Surrogate-model predictions for materials that may not exist (not calculations)

With ML-DFT (r2SCAN), we obtain for MgCoNi12In11 [Pmm2] a predicted energy band gap of 0.0 eV. With ML-HSE06, on the structure from r²SCAN, we obtain for NaPbP3O9 [P-1] an optical dielectric constant ε∞ calculated with HSE06 of 2.7.